orthorhombic In2GeSe4 (Pnma), substitutional aluminum impurity at the germanium site (Al_{Ge}) by ML-hybrid DFT (HSE06) (remark: further charges may be stable) → transition level above valence band (0/-1) 0.8 eV